- (0001) rhombohedral LaAlGaPd$_{4}$ surface in R$\bar{3}$, #148: ML-RPBE E$_{ads}$(N) from RPBE -0.01 eV
- (20$\bar{3}$) monoclinic Y$_{2}$CrC$_{2}$ surface in C2/m, #12: ML-r2SCAN electron work function 3.11 eV
- Cu4AgZn2 in Immm, (001) surface: ML-r2SCAN+rVV10 electron work function 4.40 eV
- MgSnSe in P-3m1: ML-r2SCAN+rVV10 formation energy from the elements -0.79 eV/atom